Rough figures, taken from calculations and perturbed at random.

Approximate HSE06 | interstitial Ni (Niᵢ) diffusion in θ-alumina (net charge 0) | migration energy along [0 1 0] | about 0.59 eV
According to approximate r2SCAN+rVV10 with HSE06 band edges, the conduction band lineup (film measured from the substrate) for the orthorhombic perovskite BaTiO₃ (100)/Cu₂ZnGeSe₄ (001) heterointerface equals about 0.68 eV.
According to approximate r²SCAN, the Gibbs free energy of grain boundary segregation for Hf in the W matrix (T = 900 K) equals about -0.8 eV.
For reference, the approximate HSE06 + spin-orbit coupling conduction band lineup (second layer measured from the first layer) for In0.3125Ga0.6875As/In0.25Al0.75As on In0.9375Ga0.0625P(001) is 0.55 eV.
Method: approximate r2SCAN with HSE06 band edges; property: φBp; structure: 4H-SiC (0001) contacted by TaPt₂ (remark: this method failed its lab check); value: 1.7 eV.
Approximate r2SCAN (VASP, relaxed, spin orbit: False) puts the change in n-type Schottky barrier height for sample 2 of the Si/amorphous Ti₀.₆₂Si₀.₃₈ junction with Si replaced by In at site 8 of the film (neighbour shell of 8 Ti and 1 Si) at 0.07 eV.
The approximate r2SCAN+rVV10 with HSE06 band edges conduction band lineup (top layer measured from the bottom layer) for antimonene on InSe is about 0.40 eV.
The table lists the approximate HSE06 complex binding energy for neutral defects (isolated defects minus complex) for C replacing N neighboring a vacant N site (C_N–Vac_N) in wurtzite gallium nitride (P6₃mc) as about 2.26 eV.
